compound, space group, case, method, remark, result
SrScCo₄Ni₄Pt₂, I4/mmm, -, ML-r2SCAN, -, ħω_p 3.59 eV
dibismuth trimolybdenum dodecaoxide, P2₁/c, "Pb at the Bi position, in the growth that favours it most", ML-r²SCAN with HSE06 band edges, further charges may be stable, energy of defect formation with the Fermi level at the gap centre 0.64 eV
"CaSn₃/Si (001) Schottky junction, with interfacial O", -, -, ML-r2SCAN, -, interfacial energy γ -0.35 J/m2
scheelite-type lithium ytterbium tetrafluoride, -, -, ML-rev-vdW-DF2, -, enthalpy of formation -3.64 eV per atom
Sr₂Sb₂Se₅, Ima2, -, ML-r²SCAN+rVV10, -, hole mass 0.199 m_0
Al₃ZnSb₄Te₄, C2/m, carriers: both, "ML-HSE06 with spin-orbit coupling where it matters, over all directions", -, CBM effective mass 0.46 m_0
CsNpSeS, P-3m1, -, ML-r²SCAN+rVV10, without LO-TO splitting, highest phonon wavenumber at q = 0 (without LO–TO splitting) 242 cm-1
Ba₂Li₂CaCdBi₂P₁₆, I4̄, -, ML-r²SCAN+rVV10, -, CBM effective mass 0.56 m_0
SrSnSi₃O₉, P3̄, "Sb at the Sn position, in the growth that favours it most", ML-r²SCAN with HSE06 band edges, further charges may be stable, energy of defect formation with the Fermi level at the gap centre -0.22 eV
SrSnO3, Pnma, La on Sn's site, ML-r²SCAN with HSE06 band edges, further charges may be stable, transition level ε(0/+) measured from the VBM 0.71 eV
interface of Al₀.₆₈₇₅Ga₀.₃₁₂₅P with GaAs₀.₈₁₂₅P₀.₁₈₇₅ on Al₀.₅₆₂₅Ga₀.₄₃₇₅As(001), -, -, ML-HSE06 with spin–orbit coupling, this method failed a lab check, conduction band offset ΔE_c (positive if lower in Al₀.₆₈₇₅Ga₀.₃₁₂₅P) 0.28 eV
amorphous Ga18Si10Se72, -, -, ML-r²SCAN+rVV10, a learned potential made the glass, tensile modulus 18.6 GPa